K2ZrCl3F3 (P-3) / ML-r2SCAN / static dielectric constant ε0: 7
Cs9Be3B10O21(BO3) (R3) / ML-r2SCAN / static dielectric constant ε0: 6.4
Ag2GeTe2Se (Cmc2_1) / ML-r2SCAN+rVV10 / static dielectric constant ε0: 15
Mn5Ge3O12 (I4_1/a) / ML-r2SCAN+U and HSE06 / static dielectric constant ε0: 17
GaSi2BO7 (Fm-3m) / ML-HSE06 / static dielectric constant ε0: 12
Co4O7 (P-1) / ML-r2SCAN, with HSE06's ε∞ / static dielectric constant ε0: 14
Cs2Cd3Ge2S8 (P-1) / ML-r2SCAN and r2SCAN+rVV10 / static dielectric constant ε0: 9
Ba2MgSb2 (Ibam) / ML-r2SCAN and r2SCAN+rVV10 / static dielectric constant ε0: 17
Cs2H3AsSeO8 (P-1) / ML-r2SCAN / static dielectric constant ε0: 6.0
Y4Er6Pb2W6O23 (C2/c) / ML-PBEsol+U / static dielectric constant ε0: 22
manganese(III) arsenate (MnAsO4) (P-42m) / ML-r2SCAN / static dielectric constant ε0: 10
dicalcium stannide (Ca2Sn) (Fm-3m) / ML-r2SCAN / static dielectric constant ε0: 16